Surrogate-model predictions

According to ML-r2SCAN+rVV10, Cr3C2 (001) on top of LaMg2 (111) has an ideal work of separation of 2.96 J m-2.
At the ML-r2SCAN+rVV10 level, PaN (111) on top of KLaS2 (10-14) (remark: this method failed a lab check: work of separation) shows an ideal work of separation of 1.23 J m-2.
At the ML-r2SCAN+rVV10 level, P63/mmc K3As(0001) on Imma MgB7(001) shows an ideal work of separation of 1.2 J m-2.
At the ML-r2SCAN+rVV10 level, YSb (100) on top of tetragonal BaTiO3 (100) (remark: this method failed a lab check: work of separation) shows an ideal work of separation of 1.08 J m-2.
According to ML-r2SCAN+rVV10, MnPd (110) on top of Ga2AsP (100) [zincblende (110)] (remark: this method failed a lab check: work of separation) has an ideal work of separation of 1.98 J m-2.
According to ML-r2SCAN+rVV10, LuS (100) on top of PtTe (0001) has an ideal work of separation of 1.21 J m-2.
At the ML-r2SCAN+rVV10 level, P63/mmc Er(0001) on Pm-3m TiRu(111) shows an ideal work of separation of 3.96 J m-2.
According to ML-r2SCAN+rVV10, MnAs (10-10) on top of TiSb2 (112) has an ideal work of separation of 1.58 J m-2.
At the ML-r2SCAN+rVV10 level, Pt3Ge2 (100) on top of trigonal SiO2 (10-11) (remark: this method failed a lab check: work of separation) shows an ideal work of separation of 1.73 J m-2.
At the ML-r2SCAN+rVV10 level, ZrB12 (100) on top of Sb2Te (0001) shows an ideal work of separation of 0.99 J m-2.
According to ML-r2SCAN+rVV10, AgGaS2 (110) on top of SmSI (0001) has an ideal work of separation of 0.18 J m-2.
At the ML-r2SCAN+rVV10 level, TaIr3 (111) on top of AlN (11-20) (remark: this method failed a lab check: work of separation) shows an ideal work of separation of 2.92 J m-2.